# Neural-network predictions for possibly hypothetical materials (not first-principles results)

[ML-r²SCAN+rVV10] Au(111)/Cu2ZnGeTe4(001) junction: interface dipole potential = 0.3 eV
[ML-r²SCAN+rVV10 with HSE06 band edges] Ag3AsS3(11-20) deposited on InVO4(112): conduction band step from InVO4 to Ag3AsS3 = 0.1 eV
[ML-r²SCAN+rVV10] Ca3GeO(110)/InSe(0001) (P-6m2) junction, fit 2: interface dipole potential = -1.8 eV
[ML-r²SCAN] Ti15Al2Zn2Ir2Pt (Fm-3m): spectral reflectance R(λ) at 650 nm = 58 %
[ML-r²SCAN] ScZrRuPd (P-62m): interband contribution to ε_2 at 1.5 eV = 23
[ML-r²SCAN] BaRaTe2 (R-3m): r2SCAN gap without SOC = 2.1 eV
[ML-r²SCAN+rVV10] Cd3Si5Hg2Sb10 (Pm): ZPE = 28 meV atom⁻¹
[ML-r²SCAN+rVV10] WTe2(001)/Na2HgO2(001) junction: interface dipole potential = 0.8 eV
[ML-r²SCAN+rVV10] Lu2TeS2 (Immm): average volume per atom = 28 Å³/atom
[ML-HSE06] AsVO5 (C2/c): estimated band-gap energy (incl. SOC) = 3.6 eV
[ML-HSE06] Na12Mo5O20(AsO4) (P1): estimated minimum direct band gap = 3.0 eV
[ML-HSE06] HoMoO4F (C2/m), (110) slab, from the bulk band edges (remark: 4f levels left out): CBM depth below vacuum = 4.9 eV